According to ML-r2SCAN+rVV10, CdClI in #62 has a hole effective mass of 1.46 m_0.
According to ML-r2SCAN, Sr2ZrPuO6 in P21/c has a hole effective mass of 7.9 m_0.